Machine-learning estimates, not calculations

{"compound": "Pm-3m MgAu(110) on Pbcn W2C(010)", "method": "ML-r2SCAN+rVV10", "work of separation W_sep [J m-2]": 3}
{"compound": "cubic LaH2 (110)/monoclinic Ga2Se3 (010) junction", "method": "ML-r2SCAN+rVV10", "remark": "this method failed a lab check: work of separation", "work of separation W_sep [J m-2]": 1.8}